Estimates for ideal, clean interfaces

Calculations on Cmcm ZrGe2(010) on Pbca PdS2(001) with ML-predicted r²SCAN+rVV10 (remark: this method failed a lab check: work of separation) yield an interface separation energy of 1.67 J m⁻².
With ML-predicted r²SCAN+rVV10, we obtain for CsBr(110) [Pm$\bar{3}$m] covered by Pd$_{3}$S(001) [Cmcm] (remark: this method failed a lab check: work of separation) an interface separation energy of 0.56 J m⁻².